Properties predicted by machine learning for known or invented materials:

ML-r2SCAN, averaged at 300 K, over all directions run on C2H6N2O [P212121] finished: average effective mass of holes = 7.1 m0
ML-DFT (r2SCAN) run on Sc2O2Se [P-3m1] finished: hole effective mass mh* = 0.65 m0
ML-r2SCAN+U+rVV10 run on Fr2MoBr4Cl2 [I-4] finished: hole effective mass mh* = 4.1 m0
ML-r2SCAN+rVV10 run on RbAsPo2 [R-3m] finished: hole effective mass mh* = 0.56 m0
ML-r2SCAN+rVV10 run on Si34H32S2O4 [P-1] finished: hole effective mass mh* = 2.46 m0
ML-DFT (r2SCAN) run on Rb2HgCdF6 [Fm-3m] finished: hole effective mass mh* = 1.02 m0
ML-DFT (r2SCAN) run on K2SrNb2O7 [I4/mmm] finished: hole effective mass mh* = 3.5 m0
ML-DFT (r2SCAN) run on Mg15ZnS16 [C2] finished: hole effective mass mh* = 2.06 m0
ML-DFT (r2SCAN) run on CaY2HfSe6 [C2] finished: hole effective mass mh* = 0.64 m0
ML-HSE06+SOC run on Cs4SeS [P4/mmm] finished: hole effective mass mh* = 3.22 m0
ML-DFT (r2SCAN) run on BaAl2Si3O4P4 [Cmc21] finished: hole effective mass mh* = 1.45 m0
ML-DFT (r2SCAN) run on NaCaLaF6 [P3] finished: hole effective mass mh* = 6.6 m0